Surrogate-model predictions

{"formula": "bixbyite indium sesquioxide", "sg": "Ia-3, no. 206", "case": "C-Be pair (C_O–Be_i)", "xc": "ML-predicted HSE06", "pair binding energy for (C_O–Be_i)⁺⁴ from C_O⁺² + Be_i⁺² (energy cost of separating the pair) [eV]": -0.91}
{"formula": "α-quartz GeO2", "sg": "P3121", "case": "Na on Ge's site next to P on O's site", "xc": "ML-estimated HSE06", "pair binding energy for (Na_Ge–P_O)⁻³ from Na_Ge⁻³ + P_O⁰ (energy cost of separating the pair) [eV]": 1.06}
{"formula": "monoclinic hafnium dioxide", "sg": "P2_1/c, no. 14", "case": "Li-O pair (Li_i–O_i)", "xc": "ML-estimated HSE06", "pair binding energy for neutral defects (energy cost of separating the pair) [eV]": 3.19}
{"formula": "4H-silicon carbide", "case": "Ga-P pair (Ga_C–P_Si)", "xc": "surrogate HSE06", "pair binding energy for neutral defects (energy cost of separating the pair) [eV]": 3.25}